Ra2NaBi2 in P-3m1, No. 164; ML-r2SCAN+rVV10; vibrational free energy F_vib at T = 50 K 11 meV atom⁻¹
K4ZrTe4 in P4_2/nmc, No. 137; ML-r2SCAN+rVV10; vibrational free energy F_vib at T = 50 K 16 meV atom⁻¹
SrGePbO5 in P-1, No. 2; ML-r2SCAN; vibrational free energy F_vib at T = 50 K 62 meV atom⁻¹
Sc4TiO8 in C2/m, No. 12; ML-r2SCAN; vibrational free energy F_vib at T = 50 K 71 meV atom⁻¹
Ti3Cu in Pm-3n, No. 223; ML-r2SCAN; vibrational free energy F_vib at T = 50 K 35 meV atom⁻¹
Ta2PdO2S4 in Pm, No. 6; ML-r2SCAN+rVV10; vibrational free energy F_vib at T = 50 K 51 meV atom⁻¹
Rb4K2Fe2O5 in C2/m, No. 12; ML-r2SCAN+U; vibrational free energy F_vib at T = 50 K 35 meV atom⁻¹
ScIrGe in P-62m, No. 189; ML-r2SCAN; vibrational free energy F_vib at T = 50 K 32 meV atom⁻¹
Ca2Ni(BO3)2 in C2/m, No. 12; ML-r2SCAN+U; vibrational free energy F_vib at T = 50 K 90 meV atom⁻¹
Ag2SiS3 in Cc; ML-r2SCAN; vibrational free energy F_vib at T = 50 K 38 meV atom⁻¹
RaSrHfSnO6 in F-43m, No. 216; ML-r2SCAN; vibrational free energy F_vib at T = 50 K 54 meV atom⁻¹
Cu2InAlTe4 in I-4, No. 82; ML-r2SCAN+rVV10; vibrational free energy F_vib at T = 50 K 25 meV atom⁻¹
Sn4Bi2Os3Rh6 in Cm, No. 8; ML-r2SCAN; vibrational free energy F_vib at T = 50 K 26 meV atom⁻¹
Bi2La3S7 in Cmc2_1, No. 36; ML-r2SCAN+rVV10; vibrational free energy F_vib at T = 50 K 27 meV atom⁻¹
HfNi12Ga3 in Im-3m, No. 229; ML-r2SCAN; vibrational free energy F_vib at T = 50 K 35 meV atom⁻¹
Rb2MgHgF6 in Fm-3m, No. 225; ML-r2SCAN+rVV10; vibrational free energy F_vib at T = 50 K 37 meV atom⁻¹